Surrogate-model predictions (not first-principles results)

| Formula | Symmetry | Method | Birefringence |
|---|---|---|---|
| BaCdCl4 | Pbcn | ML-r2SCAN and r2SCAN+rVV10 | 0.027 |
| ErMnO₃ | Pnma, #62 | ML-r2SCAN+U and HSE06 | 0.101 |
| KClO₄ | F4̄3m, #216 | ML-DFT (r2SCAN) | 0.000 |
| CsOK | Cmc21 | ML-DFT (r2SCAN) | 0.060 |
| RhPt₂S₄ | P2/m, #10 | ML-r2SCAN, of the electrons alone, at long wavelengths | 0.608 |
| CrC₆O₂H₄SCl | Ima2, #46 | ML-r2SCAN and r2SCAN+rVV10 | 0.311 |
| AlNb₃O₆ | P6₃/mcm, #193 | ML-hybrid DFT (HSE06) | 1.154 |
| ordered Sr₀.₅Ca₀.₅Zn₀.₅Cd₀.₅SnO₄ | Imma, #74 | ML-hybrid DFT (HSE06) | 0.020 |